Estimates from a network trained on simulations.

When Re2PS4I2 in P-1 is calculated with ML-r²SCAN, the effective mass of a hole (m*h) is 4.1 m₀.

When the LaIr2/InP(001) metal-semiconductor junction is calculated with ML-r2SCAN with HSE06 band edges (remark: this method failed a lab check), the Schottky barrier height for electrons is 0.14 eV.

When monolayer α-In2Se3 (tetrahedral In down) in contact with Ag(110) is calculated with ML-r2SCAN+rVV10 with HSE06 band edges (remark: this method failed a lab check), the Schottky barrier height for electrons is 0.11 eV.

When Ca4Mg3GeCN7 in P-1 is calculated with ML-HSE06, the ε∞ is 4.94.

We ran ML-r2SCAN+rVV10 on a neutral vacancy on the S sublattice in MgCdCa3As2S2 in P2/m, monoclinic (S-rich) and found that its formation energy is 5.51 eV.

We ran ML-r²SCAN on the (01-12) surface of Ba3Lu4O9 in R-3 and found that its ionization potential is 4.00 eV.

When Si0.5Ti0.5O0.8N0.8 glass is calculated with ML-r2SCAN+rVV10 (remark: a learned potential made the glass), the density is 3.42 g/cm^3.

We ran ML-r²SCAN on the AuIn2/α-Ga2O3(0001) metal-semiconductor junction and found that its interface energy is 1.15 J/m².

We ran ML-r2SCAN+rVV10 with HSE06 band edges on CuPd(110) on PbWO4(101) (scheelite structure) and found that its Schottky barrier height for electrons is 2.25 eV.

When the (210) surface plane of GaMgMo6 in Pm-3, cubic is calculated with ML-r²SCAN, the surface energy γ is 2.74 J/m².

When CrP2 on GaN(000-1) is calculated with ML-r²SCAN, the interface energy is 1.77 J/m².

We ran ML-HSE06 with spin–orbit coupling on Si0.875Ge0.125/Ge on Si(110) (remark: this method failed a lab check) and found that its ΔEv (first layer relative to the second layer) is -0.96 eV.

We ran ML-RPBE on the (11-24) surface plane of Pd4SrSi in P6/mmm, hexagonal and found that its DFT (RPBE) adsorption energy for Cl* is -1.61 eV.

We ran ML-r2SCAN+rVV10 on AgRb5P2 in P6_3/mmc, hexagonal and found that its electron band mass is 0.269 m₀.

When the (10-14) surface of Na3NiRh3S8 in R-3m is calculated with ML-r2SCAN+rVV10, the ionization potential is 4.90 eV.

We ran ML-HSE06 on S vacancy in GaS in P63/mmc (remark: further charges may be stable) and found that its ε(0/1-) − Ev is 1.77 eV.